Sr2InSn2 (space group P4/mbm) | ML-r²SCAN | transverse sound velocity 2.02 km s⁻¹
Co4AlSi5 (space group P3m1, #156) | ML-r²SCAN | intensity reflection coefficient at 633 nm 40.4 %
Ag3VSe3S (space group R3m), at 300 K | ML-r2SCAN+rVV10 | median free path of the heat carriers 38 nm
HfMnAs2Ge4 (space group P4mm, #99) | ML-r²SCAN | colour parameter L* 81.9
CaNi2Ge (space group Cmcm, #63) | ML-r²SCAN | opaque-surface solar absorptance α_sol 41.9 %
CaLaNi6Au2B2 (space group P6/mmm, #191) | ML-r²SCAN | luminous transmittance of a 10 nm thick film 26.0 %
Rb3Ba2MgSb3Se12 (space group P2_1, #4) | ML-r2SCAN+rVV10 | DOS effective mass m*_DOS (holes) 2.86 m₀
RhGe32Si31 (space group P-43m, #215) | ML-r²SCAN | interband ε_2 at 1.5 eV 4.71